Estimated by a model fitted to DFT

At the surrogate r²SCAN+rVV10 level, a VIr3 (110)/ZrRh3 (100) stack shows an ideal work of separation (W_sep) of 5.51 J/m^2.
At the surrogate r²SCAN+rVV10 level, a TiN (100)/PrOI (001) stack (remark: this method failed a lab check: work of separation) shows an ideal work of separation (W_sep) of 0.38 J/m^2.
According to surrogate r²SCAN+rVV10, a Pd3Sn (110)/ThIr5 (10-10) stack has an ideal work of separation (W_sep) of 3.39 J/m^2.
According to surrogate r²SCAN+rVV10, F-43m AlAs(110) on I-42m Ag2ZnSnS4(103) has an ideal work of separation (W_sep) of 1.07 J/m^2.
According to surrogate r²SCAN+rVV10, Li(110) on La2SiO5(−101) (X1 oxyorthosilicate structure) (remark: this method failed a lab check: a work of adhesion's change between two substrates) has a separation work of 0.94 J/m^2.
According to surrogate r²SCAN+rVV10, Be (0001) on top of CoO-terminated delafossite-structured PtCoO2 (01−11) (remark: this method has passed no lab check, and failed one on pairs that react) has a separation work of 2.53 J/m^2.
At the surrogate r²SCAN+rVV10 level, a Mo2C (101)/1T'-MoTe2 (001) stack shows an ideal work of separation (W_sep) of 1.92 J/m^2.
According to surrogate r²SCAN+rVV10, a NaBr (100)/BaCu2S2 (100) stack has an ideal work of separation (W_sep) of 0.58 J/m^2.
At the surrogate r²SCAN+rVV10 level, a CrB (021)/cubic C (111) stack (remark: this method failed a lab check: work of separation) shows an ideal work of separation (W_sep) of 6.34 J/m^2.
At the surrogate r²SCAN+rVV10 level, an AgGaSe2 (101)/ZnCl2 (010) stack shows an ideal work of separation (W_sep) of 0.53 J/m^2.
According to surrogate r²SCAN+rVV10, Pbca ZnAs(100) on P-3m1 MgI2(0001) has an ideal work of separation (W_sep) of 0.17 J/m^2.
At the surrogate r²SCAN+rVV10 level, Im-3m Cr(111) on Fm-3m TiN(100) shows an ideal work of separation (W_sep) of 2.71 J/m^2.
According to surrogate r²SCAN+rVV10, a PtSi (100)/GdGaO3 (110) stack (remark: this method failed a lab check: work of separation) has an ideal work of separation (W_sep) of 1.55 J/m^2.
At the surrogate r²SCAN+rVV10 level, a Zr3AlN (001)/Pd4Se (100) stack shows an ideal work of separation (W_sep) of 4.72 J/m^2.
At the surrogate r²SCAN+rVV10 level, Zn (0001) on top of orthorhombic perovskite-structured CaSnO3 (001) (remark: this method failed a lab check: a work of adhesion's change between two substrates) shows a separation work of 1.02 J/m^2.
According to surrogate r²SCAN+rVV10, Cmcm ScGe2(021) on R-3m PtCoO2(01-12) has an ideal work of separation (W_sep) of 2.09 J/m^2.
At the surrogate r²SCAN+rVV10 level, Be (0001) on top of Zr-terminated 211 MAX-structured Zr2SnC (0001) (remark: this method has passed no lab check, and failed one on pairs that react) shows a separation work of 3.84 J/m^2.
At the surrogate r²SCAN+rVV10 level, a TiSe (10-10)/Ti2O3 (11-20) stack shows an ideal work of separation (W_sep) of 1 J/m^2.
According to surrogate r²SCAN+rVV10, a CaAgAs (0001)/Ac2O3 (0001) stack has an ideal work of separation (W_sep) of 0.72 J/m^2.
At the surrogate r²SCAN+rVV10 level, a K (110)/Si2N2O (110) stack (remark: this method failed a lab check: work of separation) shows an ideal work of separation (W_sep) of 1.06 J/m^2.
At the surrogate r²SCAN+rVV10 level, a FePt (101)/Pd (111) stack shows an ideal work of separation (W_sep) of 4.28 J/m^2.
According to surrogate r²SCAN+rVV10, P-6m2 WC(10-10) on P63/mmc Ru(0001) has an ideal work of separation (W_sep) of 5.42 J/m^2.
At the surrogate r²SCAN+rVV10 level, C2/c Cu6Sn5(100) on C2/c LiTa3O8(110) (remark: this method failed a lab check: work of separation) shows an ideal work of separation (W_sep) of 0.7 J/m^2.
According to surrogate r²SCAN+rVV10, a PrMg (110)/PtIn2 (110) stack has an ideal work of separation (W_sep) of 2.15 J/m^2.
According to surrogate r²SCAN+rVV10, a BaMoO3 (100)/Fe3Si (100) stack has an ideal work of separation (W_sep) of 4.61 J/m^2.
At the surrogate r²SCAN+rVV10 level, a NaH (100)/MgS (100) stack shows an ideal work of separation (W_sep) of 0.35 J/m^2.
According to surrogate r²SCAN+rVV10, a LaSb (100)/Ba2OTe (001) stack (remark: this method failed a lab check: work of separation) has an ideal work of separation (W_sep) of 0.33 J/m^2.
At the surrogate r²SCAN+rVV10 level, an InPO4 (010)/Ba2HfS4 (110) stack shows an ideal work of separation (W_sep) of 1.04 J/m^2.
According to surrogate r²SCAN+rVV10, a ThOTe (001)/Cu2ZnGeTe4 (001) stack has an ideal work of separation (W_sep) of 0.45 J/m^2.
At the surrogate r²SCAN+rVV10 level, a LiTl (111)/NbGa3 (101) stack shows an ideal work of separation (W_sep) of 1.83 J/m^2.
According to surrogate r²SCAN+rVV10, a tetragonal HfO2 (101)/Mg3NF3 (100) stack has an ideal work of separation (W_sep) of 1.33 J/m^2.
According to surrogate r²SCAN+rVV10, Pm-3m Ni3Si(110) on Fm-3m BaS(100) (remark: this method failed a lab check: work of separation) has an ideal work of separation (W_sep) of 1.47 J/m^2.